# Machine-learning estimates for known or invented materials (not calculations)

We ran ML-r²SCAN on tetragonal Hf2ZnZr (P4/mmm) and found that its reflectance dip wavelength is 428 nm.
When orthorhombic GaMgZn (Pnma) is calculated with ML-r²SCAN, the density of states at the Fermi level is 0.25 per eV per atom.